Machine-learning estimates, not calculations

| Crystal | Case | Functional | Remark | Result |
|---|---|---|---|---|
| bixbyite Sc2O3 | nearest-neighbour pair of the C_i defect and Zr substituting for Sc | estimated HSE06 | shallow levels aren't counted | +2/+1 thermodynamic level (from VBM) 2.75 eV |
| anatase TiO2 | Sc substituting for Ti directly beside substitutional O on the Ti site | estimated HSE06 | shallow levels aren't counted | transition level above valence band (-1/-3) 3.39 eV |